Predictions of a model fitted to DFT for possibly hypothetical materials (not simulated directly):

Mo4Ni2N (Fd-3m, #227); ML-DFT-r2SCAN; energy of formation -0.2 eV per atom